Estimates, from a fitted model

Columns: ML-estimated hardness [gigapascals]; ML-estimated average volume per atom [Å³ per atom]; ML-estimated Debye θ [K]; ML-estimated melting point T_m [K]
Al1 Mn2 Si2, 7.4, 12.79, 590, 1432
NdSbO4 (neodymium orthoantimonate), 6.9, 13.46, 420, 1990
Pt1 Si2, 10.3, 15.51, 360, 1438
Pd2.8Au0.2Pb, 2.56, 16.53, 230, 1320
Hf1 Nb1 Sc1 V1 Zr1, 3.15, 20.3, 220, 1594
La0.33Ho2.67NbO7, 8.7, 13.33, 430, 2317
Fe0.94Ni0.06As, 6.2, 13.84, 410, 1248
Dy2 Mn1, 1.65, 25.6, 180, 1218
RhB, 14.1, 9.87, 520, 2014
B4Ni2Re, 15.2, 8.52, 580, 1776
S3 Sr1 Tl1 Y1 (Pnma, No. 62), 1.94, 26.2, 240, 1533
N1 O4 P1 Rb6, 1.62, 23.0, 190, 909
B1 Mg3 N1, 7.4, 13.18, 630, 1385
Ga1 Tb2 (I4/mcm, No. 140), 2.79, 26.1, 230, 1414
Mn1 S4 Sn2, 1.67, 22.2, 230, 1034
BaZn(SiO3)2, 7.1, 13.37, 420, 1598